1. Mo₃Os on top of F-terminated diamond(111): ML-r²SCAN with HSE06 band edges (remark: this method failed a lab check) n-type barrier height 0.69 eV
2. 64.4SiO₂–14.9K₂O–20.7TiO₂ glass (mol%): ML-r²SCAN+rVV10 (remark: a learned potential made the glass) material density 2.43 g cm⁻³